Estimates, from a fitted model

For each compound: ML-estimated bulk modulus [GPa]; ML-estimated enthalpy of formation [eV/atom]; ML-estimated thermal conductivity [W/(m K)]; ML-estimated Debye temperature [kelvin]; ML-estimated shear modulus [GPa]
Tb2.8La1.2Ag0.948Mg | 43.9 -0.17 4.37 168 18.4
PCl5 | 7.5 -0.75 1.23 160 4.45
YSn7Pd2 | 78 -0.49 14.8 227 32.3
SrSiF6 | 52 -3.81 2.68 368 26.9
BaCr2Se4 | 55 -1.17 1.47 228 26.2
Cs7ReGe3F26 | 16.7 -2.82 0.86 169 8.2
CsMg3 | 14.3 0.00 14.5 189 9.1
Nb0.4Mo0.6B2 | 289 -0.53 61 779 201